Surrogate-model predictions

Within ML-HSE06, a complex of a Mo_Ga substitution and a Mn_i interstitial in wurtzite GaN is found to have a neutral binding energy of 1.13 eV.
The Ge_Al substitutional defect as a nearest neighbour of one W atom in place of a host Al atom in 2H-AlN was studied in ML-HSE06, where its energy released by the reaction Ge_Al(+1) + W_Al(+1) → Ge_Al–W_Al(+2) equals -0.45 eV.
The Si_O-Cu_i pair in m-HfO2 was studied in ML-HSE06, where its binding energy associated with Si_O(-1) + Cu_i(+1) → Si_O–Cu_i(0) equals 1.44 eV.
One P atom in place of a host Si atom and interstitial Be side by side in 3C-SiC was studied in surrogate HSE06, where its binding energy (positive if they attract) (Fermi level at mid-gap) equals -1.09 eV.
Within surrogate HSE06, a complex of one Cu atom in an interstitial position and a single Si atom replacing Al at nearest-neighbour separation in α-Al2O3 is found to have a binding energy (positive if they attract) (Si_Al(-1) + Cu_i(+1) → Si_Al–Cu_i(0)) of 2.14 eV.